SrZn2MoN4 (Pbca) by ML-r2SCAN meta-GGA => mean electron effective mass 1.7 m_e
Hf3Mg3H20C24N2O18 (P-1) by ML-r2SCAN+rVV10 => mean electron effective mass 12 m_e
Sn2CdNa4Ge4O13 (P21/c) by ML-r2SCAN+rVV10 => mean electron effective mass 0.9 m_e
Zn4Te3S (Pmm2) by ML-r2SCAN+rVV10 => mean electron effective mass 0.16 m_e
CdSi3S2Cl2 (P-1) by ML-r2SCAN+rVV10 => mean electron effective mass 0.6 m_e
RaNdZnRuO6 (Cm) by ML-r2SCAN meta-GGA => mean electron effective mass 5 m_e
Pb2FrCl5 (I4/mcm) by ML-r2SCAN+rVV10 => mean electron effective mass 0.7 m_e
La3TaO7 (Cmcm) by ML-r2SCAN meta-GGA => mean electron effective mass 2.0 m_e
MoFeCO7 (P212121) by ML-r2SCAN+U => mean electron effective mass 14 m_e
BaCa2O3 (P21/m) by ML-r2SCAN meta-GGA => mean electron effective mass 0.7 m_e
Ca3Al4In2S12 (Pmn21) by ML-r2SCAN meta-GGA => mean electron effective mass 0.7 m_e
BaRb2Te2 (P-3m1) by ML-r2SCAN+rVV10 => mean electron effective mass 0.4 m_e